Estimated by a model fitted to DFT

Formula; Functional; Work of separation [J/m²]
SiO2 (001) [P4_12_12]/orthorhombic Cs2P3 (001); surrogate r²SCAN+rVV10; 0.73